Values estimated by a neural network for possibly hypothetical materials (not first-principles results).

Formula & Symmetry & Theory & Result \\
\hline
hexagonal AuS$_{7}$SiY$_{3}$ & P6$_{3}$ & ML-r2SCAN meta-GGA & ionic dielectric constant 9.3 \\
rhombohedral HgNpO$_{8}$Te$_{2}$ & R3m & ML-r²SCANh, of the electrons alone, at long wavelengths & n$_{max}$ − n$_{min}$ 0.161 \\
SrGa3Cr9O19 & P63/mmc & ML-r²SCAN+U & net spin moment 0.001 μB per atom \\
monoclinic C$_{7}$H$_{6}$ClNS & Cc & ML-r²SCAN+rVV10 shifted to the HSE06 gap & refractive index n in the crystallographic c direction at λ = 589 nm 1.93 \\
rhombohedral Sb$_{10}$Se$_{3}$ & R-3m & ML-r²SCAN+rVV10 & vibrational Helmholtz free energy at 1000 K -526 meV/atom \\
orthorhombic AsF$_{6}$Tl$_{2}$ & Cmcm & ML-r²SCAN+U & estimated electronic band gap E$_{g}$ with SOC included 2.47 eV \\
CaGeSe2 & C2/c & ML-r²SCAN+rVV10 shifted to the HSE06 gap & estimated absorption onset relative to the band gap 0.122 eV \\
Si0.375Ge0.625/Ge on Si0.75Ge0.25(001) & - & ML-HSE06+SOC & estimated band gap of Ge 0.561 eV \\
monoclinic AlBr$_{7}$Zr & Pc & ML-r²SCAN+SOC & α (VB spin splitting) 0.1567 eV Å \\
cubic BSn$_{2}$Ti$_{6}$ & Fm-3m & ML-r2SCAN meta-GGA & imaginary part of the dielectric constant due to interband transitions at 1.5 eV 22.6 \\
HfCr6S8 & R-3 & ML-r2SCAN meta-GGA & A^U 0.71 \\
tetragonal PtRhZr$_{4}$ & I422 & ML-r2SCAN meta-GGA & hyperbolic bandwidth 0.000 eV \\